ML estimates for possibly hypothetical materials:

| Formula | Symmetry | Case | Theory | Work function φ [eV] |
|---|---|---|---|---|
| Lu₂BC₂(103) | I4/mmm | - | ML-GGA-PBEsol | 3.24 |
| Y₄Pt₂Ag intermetallic | R3̄m | (112̄0) facet | ML-r²SCAN | 3.21 |
| La₃Hf₆BiRu₄Rh₃(111) | Im3̄m | - | ML-r2SCAN+rVV10 | 3.44 |
| Ta₅Al₆ intermetallic | Cmmm | (101) facet | ML-r²SCAN | 4.51 |
| MgAuAg intermetallic | F4̄3m | (111) facet | ML-r²SCAN | 4.01 |
| SmC₂Si₂(001) | I4/mmm | - | ML-r²SCAN | 2.94 |
| Co4GeN | C2/c | (010) surface | ML-DFT-LDA | 4.98 |
| Ni₅CuAl₆ intermetallic | Cmmm | (021) facet | ML-r²SCAN | 4.45 |